Calculated results with some random noise added

1. α-quartz GeO2, hydrogen diffusing interstitially, +1 charge state: approximate HSE06 migration barrier for 3D diffusion 0.31 eV